Estimated by a model fitted to DFT

| Compound | System | Theory | Remark | Result |
|---|---|---|---|---|
| 4H-SiC | Ga-on-Si substitution with the N interstitial as its nearest neighbour | estimated HSE06 | shallow levels aren't counted | transition level above valence band (+2/+1) 0.11 eV |
| monoclinic ZrO2 | Sc_Zr-V_Zr complex | estimated HSE06 | shallow levels aren't counted | transition level above valence band (-1/-2) 2.14 eV |